Calculated results with some random noise added

A niobium atom occupying a zirconium site beside chlorine substituting for oxygen in monoclinic ZrO2 (space group P21/c) was studied in approximate HSE06, where its pair binding energy (Cl_O(0) + Nb_Zr(-1) → Cl_O–Nb_Zr(-1)) equals 0.69 eV.

The H interstitial as a nearest neighbour of F occupying one O site in θ-Al2O3 was studied in approximate HSE06, where its binding energy in the neutral charge state equals 3.83 eV.

Within approximate HSE06, a complex of a vacant Hf site and the O vacancy in HfZrO4 (space group Pc) (an ordered alloy) (remark: the host may rearrange around v_Hf–v_O(+2); a lower state of v_Hf–v_O(+2) may be missing; v_Hf(0) can rearrange into a lower defect; the host may rearrange around v_Hf(0); v_Hf can rearrange into a lower defect) is found to have a binding energy with the Fermi level at the host's own trapped hole's level of 1.54 eV.

Within approximate HSE06, germanium on the silicon site beside a C_Si substitution in α-quartz SiO2 is found to have a binding energy (positive if they attract) (Fermi level at mid-gap) of 0.28 eV.

The S_O substitutional defect immediately neighbouring the Sr-on-Hf substitution in monoclinic HfO2 was studied in approximate HSE06, where its complex binding energy, S_O(+2) + Sr_Hf(-2) → S_O–Sr_Hf(0) equals 1.24 eV.

The first-neighbour pair formed by one Ga atom in an interstitial position and Fe at a site normally held by Ga in wurtzite GaN was studied in approximate HSE06 (remark: Fe_Ga–Ga_i(+2) has rearranged away from the named sites), where its Fermi-level-dependent binding energy at mid-gap equals 3.06 eV.

Within approximate HSE06, the Mg_Al-V_N pair in w-AlN is found to have an energy released by the reaction Mg_Al(-1) + v_N(+2) → Mg_Al–v_N(+1) of 1.37 eV.

Within approximate HSE06, Sb replacing a Si atom paired with a F_i interstitial in Si-I is found to have a complex binding energy, Sb_Si(+1) + F_i(+1) → Sb_Si–F_i(+2) of -0.3 eV.

The C_As-Zn_Ga pair in CuAu-I ordered InGaAs2 (an ordered alloy) was studied in approximate HSE06, where its neutral complex dissociation energy equals -0.68 eV.

C at a site normally held by Si paired with a single C atom replacing Si at nearest-neighbour distance in 4H-SiC was studied in approximate HSE06, where its binding energy (positive if they attract) (C_Si(0) + C_Si(0) + h⁺ → C_Si–C_Si(+1)) equals -0.15 eV.

Within approximate HSE06, Re occupying one W site adjacent to a vacancy left by a missing S atom in bulk 2H-WS2 (remark: the donor level of Re_W is probably too deep) is found to have a neutral binding energy of 1.3 eV.

Cl on O's site next to Si on Zn's site in wurtzite ZnO was studied in approximate HSE06, where its binding energy in the neutral charge state equals -1.87 eV.